At the ML-r²SCAN level, orthorhombic SrN2TiTe4 (I222) shows an effective mass of electrons of 0.8 m_e.

According to ML-r2SCAN with HSE06's shift, amorphous SrBAlSiON (13.3 at.% Sr, 12 at.% B, 9.9 at.% Al, 7.7 at.% Si, 48.6 at.% O and 8.6 at.% N) (remark: a learned potential made the glass; this method failed a lab check) has a predicted optical band gap Eg from the Tauc plot of 5.3 eV.

At the ML model of a learned potential level, amorphous silicon yttrium tantalum oxide (Y/(Si+Y+Ta) = 0.14, Ta/(Si+Y+Ta) = 0.14) shows a mass density (ρ) of 3.3 g/cm³.

According to ML-r2SCAN+U and HSE06, AlZn2Co3B2O10 (P3221) has a static relative permittivity of 8.